Machine-learning estimates for materials that may not exist:

## Sr4DyO6 (space group R-3c), Dy and Sr on each other's sites, charge: 0
ML-r²SCAN results
energy to exchange two nearby atoms: 0.75 eV

## SrCaBiTaO6 (space group P21), one tantalum and one bismuth atom with their lattice sites swapped, charge: 0
ML-r²SCAN results
energy to exchange two nearby atoms: 1.42 eV

## Sc3IrC4 (space group Immm), one iridium and one scandium atom with their lattice sites swapped, charge: 0
ML-r²SCAN results
energy to exchange two nearby atoms: 3.52 eV

## SnNi5 (space group P6/mmm), one nickel and one tin atom with their lattice sites swapped, charge: 0
ML-r²SCAN results
energy to exchange two nearby atoms: 1.72 eV

## LaB2Si2 (space group I4/mmm), one boron and one silicon atom with their lattice sites swapped, charge: 0
ML-r²SCAN results
energy to exchange two nearby atoms: 1.49 eV

## Cu2Te2Se (space group P-1), one copper and one tellurium atom with their lattice sites swapped, charge: 0
ML-r²SCAN results
energy to exchange two nearby atoms: 1.60 eV

## Pt5B16 (space group Pmma), one boron and one platinum atom with their lattice sites swapped, charge: 0
ML-r²SCAN results
energy to exchange two nearby atoms: 2.33 eV

## CuSCO (space group R3m), one oxygen and one sulfur atom with their lattice sites swapped, charge: 0
ML-r²SCAN results
energy to exchange two nearby atoms: 0.51 eV

## MgSi2O5 (space group Pbam), Mg and Si on each other's sites, charge: 0
ML-r²SCAN results
energy to exchange two nearby atoms: 2.01 eV

## Zn2SiS4 (space group I-42d), one silicon and one zinc atom with their lattice sites swapped, charge: 0
ML-r²SCAN results
energy to exchange two nearby atoms: 2.53 eV

## CaTe (space group F-43m), Ca and Te on each other's sites, charge: 0
ML-r²SCAN+rVV10 results
energy to exchange two nearby atoms: 6.13 eV

## Y3Pt4Zr4C3 (space group Cccm), one zirconium and one platinum atom with their lattice sites swapped, charge: 0
ML-r²SCAN results
energy to exchange two nearby atoms: 2.85 eV